# Predictions of a model fitted to DFT (not first-principles results)

When amorphous HfO$_2$ with a CdTa metal gate is calculated with ML-r2SCAN (remark: a learned potential made the glass; this method failed a lab check), the EWF is 3.7 eV.